Estimated by a model fitted to DFT

film of P42/mnm TiO2(110) on Fm-3m Li2Te(110); ML-r2SCAN+rVV10; interface separation energy: 0.95 J/m²
Au(111) in contact with Si3N4(10−10) (β-silicon nitride structure); ML-r2SCAN+rVV10 (remark: this method failed its lab check); work of interfacial separation per unit area: 1.37 J/m²